| Compound | Method | Remark | Valence offset (film less substrate) [eV] |
|---|---|---|---|
| hexagonal LaSeF(0001) grown on orthorhombic InI(010) | ML-r2SCAN+rVV10 with HSE06 band edges | - | -0.83 |
| rocksaline MgMoN2(10-12) grown on zinc-blende BeTe(110) | ML-r2SCAN+rVV10 with HSE06 band edges | - | 0.59 |
| cubic CdSe(100) grown on monoclinic NdSe2(100) | ML-r2SCAN+rVV10 with HSE06 band edges | 4f levels left out | -0.51 |
| trigonal MgI2(0001) grown on palmierite-type Ba3P2O8(0001) | ML-r2SCAN+rVV10 with HSE06 band edges | - | -1.24 |
| cubic MgAl2O4(100) grown on hexagonal BN(0001) | ML-r2SCAN+rVV10 with HSE06 band edges | - | -2.44 |
| orthorhombic Zn2SnO4(001) [spinel (100)] grown on rhombohedral RbLuO2(0001) | ML-r2SCAN+rVV10 with HSE06 band edges | - | -1.97 |
| F-43m CdTe(110) on Fm-3m CsF(100) | ML-r2SCAN+rVV10 with HSE06 band edges | - | 2.83 |
| tetragonal MnF2(110) grown on OsGa2(111) [Fddd] | ML-r2SCAN+rVV10 with HSE06 band edges | - | -2.68 |